Estimated by a model fitted to DFT

Formula & Space group & System & Functional & Result \\
\hline
zinc-blende AlAs & F-43m & Zn on Al's site next to a vacancy of As & ML-estimated HSE06 hybrid DFT & pairing energy ((Zn_Al-V_As)^{2-} from Zn_Al^{-} + V_As^{-}, > 0 is attractive) 0.06 eV \\
zinc blende GaAs & F-43m, No. 216 & O-Cl pair (O_As–Cl_As) & ML-estimated HSE06 hybrid DFT & pairing energy (neutral defects, > 0 is attractive) 1.07 eV \\
3C-SiC & F-43m, No. 216 & interstitial vanadium atom paired with Bi replacing C & estimated HSE06 hybrid DFT & pairing energy ((Bi_C-vanadium_i)^{2+} from Bi_C^{+} + vanadium_i^{+}, > 0 is attractive) 0.08 eV \\
CoSi2 & Fm-3m & Ta migration by the vacancy mechanism, fluorite-type, on Si's site, paired with a vacancy of Si & estimated r2SCAN meta-GGA & migration barrier 2.26 eV \\